# Output of a DFT surrogate for materials that may not exist (not calculations)

a-S0.61Ga0.28Ge0.11 by an ML model of a learned potential => ρ_mass 3.16 g/cm³